These calculated values have been blurred a little, so none is exact.

Question: For F on O's site in wurtzite BeO (P63mc) (remark: some electrons of F_O(-3) may be the host's own), what is the metastable transition level ε(2−/3−) measured from the VBM in approximate DFT-r2SCAN? Answer: 7.8 eV.
The metastable transition level ε(−/2−) measured from the VBM that approximate DFT-r2SCAN assigns to Al incorporated on the Si sublattice paired with a H interstitial defect in zircon (ZrSiO₄) is 3.41 eV.
Note that the approximate DFT-HSE06 metastable transition level ε(−/2−) measured from the VBM for Sr incorporated on the Hf sublattice paired with Y incorporated on the Zr sublattice in ordered Hf₀.₅Zr₀.₅O₂ (No. 7, compositionally ordered alloy) is 1.14 eV.
Entry for Ti incorporated on the Hf sublattice paired with a H interstitial defect in ferroelectric orthorhombic HfO₂ (remark: some electrons of Ti_Hf–H_i(-6) may be the host's own; Ti_Hf–H_i(-6) may not be converged): approximate DFT-HSE06 metastable transition level ε(5−/6−) measured from the VBM = 5.9 eV.
Using approximate DFT-r2SCAN, we find that the metastable transition level ε(+/0) measured from the VBM for C incorporated on the O sublattice paired with Hf incorporated on the Ga sublattice in monoclinic Ga₂O₃ is about 2.8 eV.
For a vacancy on the O sublattice paired with a H interstitial defect in monoclinic HfO₂ (remark: the atom fills the vacancy), approximate DFT-r2SCAN gives the metastable transition level ε(2+/+) measured from the VBM as about 0.3 eV.
When Ge on Al's site next to N on O's site in alpha-Al2O3 (R-3c) is treated with approximate DFT-r2SCAN, the metastable transition level ε(0/−) measured from the VBM is about 5.68 eV.
According to approximate DFT-r2SCAN, the metastable transition level ε(+/0) measured from the VBM for Sn incorporated on the Hf sublattice paired with a H interstitial defect in m-HfO₂ equals about 3.26 eV.
